These calculated values have been blurred a little, so none is exact

approximate HSE06 run on monoclinic HfO2, Co_i in charge state +2, unpaired electrons: 1 (remark: If the spin changes on the way, to 3 unpaired electrons, the barrier in r2SCAN could be as low as 3.10 eV; If the spin changes on the way, to 3 unpaired electrons, the barrier in HSE06 could be as low as 2.89 eV) finished: diffusion barrier (along [1 0 1]) = 3.09 eV
approximate r2SCAN run on Ir [Fm-3m], He interstitial, fcc finished: migration barrier (in all three dimensions) = 0.36 eV
approximate HSE06 run on Al2O3 [R-3c], Ge migration by the interstitial mechanism, corundum, charge 0 finished: migration barrier (within the (0 0 1) plane) = 2 eV
approximate r2SCAN run on ZnTe, B atom at an interstitial site [-1], zinc-blende finished: diffusion barrier (in all three dimensions) = 1.1 eV
approximate r2SCAN run on Nb [Im-3m], Si_Nb-V_Nb pair, bcc finished: migration barrier (in all three dimensions) = 0.91 eV
approximate r2SCAN run on Sc2O3 [Ia-3], interstitially diffusing He in charge state 0, bixbyite finished: migration energy (in all three dimensions) = 1.07 eV
approximate HSE06 run on SiO2 [P3221], S in interstitial configuration carrying total charge -2, α-quartz finished: migration energy (along [0 0 1]) = 0.19 eV
approximate HSE06 run on Y2O3 [Ia-3], Si substituting Y and migrating via a Y vacancy, q = -2, bixbyite finished: hopping barrier for long-range diffusion (in all three dimensions) = 2.74 eV
approximate r2SCAN run on 4H-SiC, diffusing Mo interstitials in charge state +1, unpaired electrons: 1 finished: energy barrier for diffusion (excluding formation) (within the (0 0 1) plane) = 3.2 eV
approximate r2SCAN run on Ru [P63/mmc], interstitial oxygen diffusion, hcp finished: migration barrier (along [0 0 1]) = 1.2 eV
approximate HSE06 run on hafnon, HfSiO4, S in interstitial configuration carrying total charge +2 finished: migration barrier (along [0 0 1]) = 1.62 eV
approximate r2SCAN run on rhombohedral YOF, diffusing Ti interstitials in charge state +4 (remark: r2SCAN's barrier changed by +0.55 eV from the smaller supercell to the larger, so it may not be converged in the cell's size; In r2SCAN a form with the displaced host atom further from the guest, or the host further rearranged, lies up to 0.8 eV below the lowest compact form; In r2SCAN the search met a form with two or more host atoms on other elements' sites, 3.5 eV under the path's top; The r2SCAN search in 96 sites also met a path whose top is at only about 2.0 eV) finished: hopping barrier for long-range diffusion (within the (0 0 1) plane) = 2.37 eV
approximate r2SCAN run on GaP [F-43m], vacancy-mediated indium diffusion, zinc-blende, on Ga's site, paired with a vacancy of Ga, charge -3 (remark: The r2SCAN search in 216 sites also met a path whose top is at only about 2.1 eV) finished: migration enthalpy (in all three dimensions) = 2.64 eV
approximate r2SCAN run on TiO2 [P42/mnm], In migration by the interstitial mechanism, rutile, charge +3 (remark: In r2SCAN a form with the displaced host atom further from the guest, or the host further rearranged, lies up to 0.5 eV below the lowest compact form) finished: migration barrier (in all three dimensions) = 1.11 eV
approximate r2SCAN run on zinc-blende GaAs, Ti substituting Ga and migrating via a Ga vacancy with charge -2 finished: rate-limiting migration barrier (in all three dimensions) = 2.18 eV
approximate HSE06 run on ZrO2 [P21/c], migration of interstitial S, monoclinic, charge +2 finished: kinetic barrier to long-range diffusion (within the (1 0 0) plane) = 2.42 eV
approximate r2SCAN run on GeO2 [P3121], migration of interstitial helium, α-quartz, charge 0 finished: migration barrier (along [0 0 1]) = 0.45 eV
approximate r2SCAN run on TiSi2, Zr_Ti–V_Ti complex, C54 finished: diffusion barrier (in all three dimensions) = 4.03 eV
approximate r2SCAN run on Si2N2O [Cmc21], interstitial As diffusion, orthorhombic, charge +1 (remark: At the highest saddle the closed shell isn't the lowest electronic state; If the spin changes on the way, to 2 unpaired electrons, the barrier in r2SCAN could be as low as 0.53 eV; If the spin changes on the way, to 2 unpaired electrons, the barrier in HSE06 could be as low as 0.58 eV) finished: kinetic barrier to long-range diffusion (along [0 0 1]) = 0.75 eV
approximate r2SCAN run on hexagonal La2O3, P(i) [+5] (remark: The lowest form's or the saddle's largest moves, in the smaller cell and then in HSE06, add up to over 0.8 Å, so HSE06's value is less sure) finished: migration energy (within the (0 0 1) plane) = 2.68 eV
approximate r2SCAN run on ZnS [F-43m], La interstitial with charge +3, zinc-blende finished: migration barrier (in all three dimensions) = 0.73 eV
approximate HSE06 run on BN, interstitially diffusing Ni carrying total charge 0, zinc-blende finished: diffusion barrier (in all three dimensions) = 1.26 eV
approximate r2SCAN run on HfZrO4 [Pc], Pd migration by the interstitial mechanism, ordered ferroelectric, charge 0 finished: energy barrier for diffusion (excluding formation) (along [1 0 0]) = 0.38 eV
approximate HSE06 run on GaSb [F-43m], vacancy-mediated Zr diffusion, zinc-blende, on Ga's site, paired with a vacancy of Ga, charge -2 finished: migration enthalpy (at least along [1 2 -1]) = 1.88 eV